Estimates, from a fitted model

# ML-estimated longitudinal sound velocity [mm/μs]; ML-estimated average atomic volume [Å^3]; ML-estimated thermal conductivity k [W/(m K)]
Sm$_{0.1}$Nd$_{0.9}$Te, 3.60 31.0 11.4
I2O7, 3.76 14.39 5.6
Zn$_{0.05}$Cd$_{0.95}$, 3.05 21.4 79
DySiNi5, 5.5 13.26 24.8
SrLiDyS3 [Pnma], 4.77 22.4 1.97
Cu$_{1.79}$K$_{0.01}$S, 4.46 15.43 1.92
KAlGe$_2$O$_6$, 6.2 12.98 3.65
Na0.91Ca0.09Al2.9Si1.1O8, 8.1 11.60 3.17